Estimates from a network trained on simulations for possibly hypothetical materials (not simulated directly):

Q: What does ML-r²SCAN+rVV10 with HSE06 band edges give for the BaAu2P4 (001)/ScAlO3 (001) heterointerface?
A: The valence band offset (BaAu2P4 relative to ScAlO3) is 3.30 eV.

Task: estimate the ML-r²SCAN+rVV10 with HSE06 band edges result for Sr3SiO5 (101) covered by TbAs (100) (remark: this method failed a lab check; 4f levels left out).
Answer: n-type Schottky barrier height 2.34 eV

Q: What does ML-r²SCAN+rVV10 give for the Sn2TiO6 (100) surface (#136)?
A: The IP is 8.05 eV.

Q: What does ML-r²SCAN give for AgHg2GaS4 (#121)?
A: The ε∞ (r2SCAN) is 8.0.

Q: What does ML-r²SCAN give for CsAgH2 (#122) (remark: without LO-TO splitting)?
A: The highest Γ-point phonon frequency is 1425 cm⁻¹.

Task: estimate the ML model of the study of adsorption in HSE06+D4 (starting from r²SCAN's structures) result for the Fe5Ni24 (110) surface (#217).
Answer: H* adsorption energy ΔE_ads (hybrid DFT, HSE06+D4) -0.79 eV

Q: What does ML-r²SCAN+rVV10 give for a V (110) coating on wurtzite-type ZnO (11−20) (remark: this method failed a lab check)?
A: The interfacial work of separation is 3.03 J m-2.

Q: What does ML-r²SCAN give for ThRu2As2 (P4/nmm)?
A: The estimated energy band gap is 0.00 eV.

Q: What does ML-r²SCAN give for Au3In on GaN(000-1)?
A: The interface energy is 1.00 J m-2.

Task: estimate the ML-HSE result for LiSc2Se2(BSe3) (Pbam).
Answer: electronic dielectric constant 6.57

Q: What does ML-r²SCAN give for the ErVB4 (010) surface (#55)?
A: The surface energy σ is 2.99 J m-2.

Q: What does ML-r²SCAN give for amorphous Sb14Se62Ge24 (remark: a learned potential made the glass)?
A: The total dielectric constant (electronic + ionic) is 12.1.

Task: estimate the ML-HSE06 + SOC result for the Al0.75Ga0.25N/AlSb heterojunction on a (0001) ZnO substrate (remark: this method failed a lab check).
Answer: valence band offset (Al0.75Ga0.25N relative to AlSb) -1.86 eV

Task: estimate the ML-r²SCAN result for Ta4Hf2Ge3C3 (C2/c).
Answer: estimated energy band gap 0.00 eV

Task: estimate the ML-r²SCAN+rVV10 result for TlCdI2Br (Cm).
Answer: effective mass (holes) 1.12 mₑ

Task: estimate the ML-r²SCAN result for Sr2CaAl3Ru (R-3m).
Answer: estimated energy band gap 0.00 eV

Q: What does ML-r²SCAN give for crystalline Al3Ta on amorphous Al2O3 (remark: a learned potential made the glass)?
A: The rigid work of separation is 1.81 J m-2.

Q: What does ML-r²SCAN give for Al12GaSi2Ru15 (#31)?
A: The bulk elastic modulus is 227 GPa.

Task: estimate the ML-r²SCAN with HSE06 band edges result for the point defect V_{Hg} in HgCdP4 (#7) (at the chemical potential limit most favorable to the defect) (remark: further charges may be stable).
Answer: midgap formation energy 1.03 eV

Q: What does ML-r²SCAN+rVV10 give for RhPdPb4 (I422)?
A: The bulk elastic modulus is 88 GPa.

Task: estimate the ML-r²SCAN+rVV10 with HSE06 band edges result for the point defect Mn_{Sn} in Sn(IO3)4 (tin(IV) iodate) (#2) (remark: further charges may be stable).
Answer: E(0/-1) - E_VBM 2.01 eV

Q: What does ML-r²SCAN+rVV10 give for MoSe2 (0001)/TiGe2 (010) (remark: this method failed a lab check)?
A: The interfacial work of separation is 0.43 J m-2.

Q: What does ML-r²SCAN give for the Ba6Nb2Po (011) surface (#14)?
A: The surface energy σ is 0.35 J m-2.

Task: estimate the ML-r²SCAN result for SnCoZn11 (C2/m).
Answer: estimated energy band gap 0.00 eV